Estimates for ideal, clean interfaces

Within ML-r2SCAN+rVV10, Fm-3m HfO2(111) on Ia-3 Dy2O3(110) is found to have a separation work of 1.61 J m-2.
TiO2(101) (I4_1/amd)/CsF(110) (Fm-3m) was studied in ML-r2SCAN+rVV10, where its separation work equals 0.71 J m-2.